# Estimates from a network trained on simulations for materials that may not exist (not first-principles results)

1. ilmenite-type CaSnO3: ML-HSE06 static dielectric constant ε0 10.2
2. SrZn4Te5(0001) slab in P3m1: ML-RPBE Ead of H using RPBE 1.29 eV
3. NbGa12Si4Se2 in P-4m2: ML-r2SCAN, quasi-harmonic to first order αV/3 at room temperature (r2SCAN) 10.1 ×10⁻⁶ K⁻¹
4. Ba2Ni16Al in R3m: ML-r2SCAN predicted Eg 0.00 eV
5. Ni2AlSn2 in Pmmn: ML-r2SCAN bare plasma frequency ωpl 4.95 eV
6. TiB in Pnma, vacancy-mediated B self-diffusion, path: the easiest: ML-r2SCAN on a learned potential's paths migration barrier 1.79 eV
7. GaPd2Pt in C2/m: ML-HSE06 predicted Eg 0.00 eV
8. GaSbSeO3 in P1, calculated at 300 K: ML-r2SCAN+rVV10 κL (isotopically pure) 4.4 W/mK